Source of all values: a machine-learned model estimating the named method's output, not calculations or measurements. Some random noise has been added.

Here the segregation energy for the Pd<sub>2</sub>Ge (Fe2P type)/Si(111) heterointerface hosting substitutional antimony on the Si site (remark: an idealized interface) is given by ML-predicted r2SCAN as about -0.5 eV.
The binding energy of the complex (neutral defects, energy cost of separating the pair) for Fe on Ge's site next to N on O's site in alpha-quartz GeO2 (P3121), according to ML-predicted HSE06, is about 2.2 eV.
This section concerns a pair made of yttrium at a substitutional site and interstitial oxygen in elemental silicon-I, whose binding energy of the complex (neutral pair from neutral constituents, positive if bound) in ML-predicted HSE06 is 1.4 eV.
In the ML-predicted r2SCAN description of a single selenium atom replacing Ge at the buried interface of ZrGe<sub>2</sub> (C49)-covered Ge(001) (remark: an idealized interface), the interface segregation energy (lowest-energy interface site minus semiconductor bulk site) is -3.09 eV.
Entry for one aluminum atom in an interstitial position held at a vacancy whose nearest neighbours include four Al in diamond-cubic Ge (remark: all defects neutral): ML-predicted HSE06 incremental interstitial binding energy = 2.7 eV.
Estimated binding energy (positive if they attract) (between neutral defects) for Mn on Si's site next to interstitial F in diamond cubic Si (Fd-3m) (ML-predicted HSE06): 0.9 eV.
The predicted relaxed work of separation for the Pd(001)/polar orthorhombic hafnia-type HfO<sub>2</sub>(210) stack with 14.0 atoms of hydrogen per square nanometre between the layers (remark: not checked against measurements), using ML-predicted r2SCAN, is 0.5 J/m².
With exchange and correlation described by ML-predicted r2SCAN, the best-site segregation energy (interface minus semiconductor interior) for selenium at a site normally held by Si at the interface of Si(001) with an overlayer of PtIn<sub>2</sub> (remark: an idealized interface) is -2.4 eV.
The trapping energy (energy released when the neutral cluster binds one more neutral interstitial) obtained with ML-predicted HSE06 for the defect in diamond-cubic Ge (Fd-3m) made by adding one aluminum atom in an interstitial position to a monovacancy with one P substituted in its first shell is 5.28 eV.
The relaxed film-substrate work of separation for an interface holding aluminum at an areal density of 6.3 nm^-2 between Au(001) and TiSi(110) (remark: this method has passed no lab check, and failed one on pairs that react), according to ML-predicted r²SCAN+rVV10, is about 2.1 J/m².
The short answer is that the ML-predicted r2SCAN dopant segregation energy for silicon on the Ge sublattice at the interface of La (fcc) on Ge(111) (remark: an idealized interface) is -0.1 eV.
